crystal & symmetry & case & functional & E$_{surf}$ [J/m2] \\
\hline
Cu$_{7}$Ni$_{3}$ & C2/m & (131)-oriented surface & ML-r2SCAN & 1.77 \\
Al$_{8}$HfY$_{3}$ & R3m & (11$\bar{2}$0)-oriented surface & ML-r²SCAN+rVV10 & 1.67 \\
CoCrLu$_{2}$O$_{6}$ & P2$_{1}$/c & (010)-oriented surface & ML-r²SCAN+U & 1.87 \\
CuNaSe$_{7}$Si$_{3}$ & P3$_{1}$ & (11$\bar{2}$0)-oriented surface & ML-r2SCAN & 0.35 \\
CaYAlO4 & Cmcm & (100) surface & ML-r2SCAN & 1.42 \\
Cr10Cd8Ni3Ge6 & Cmmm & (130) surface & ML-r2SCAN & 1.13 \\
Bi$_{2}$Co$_{3}$Mn$_{3}$ & P$\bar{6}$m2 & (0001)-oriented surface & ML-r2SCAN & 0.41 \\
ScLu2Fe9 & R-3m & (10-14) surface & ML-r2SCAN & 2.06 \\